Machine-learning estimates, not calculations

We ran ML-r2SCAN+rVV10 on Fm-3m GdSb(100) on Fm-3m YN(100) (remark: this method failed a lab check: work of separation) and found that its work per unit area to separate the interface into two free surfaces is 1.1 J/m2.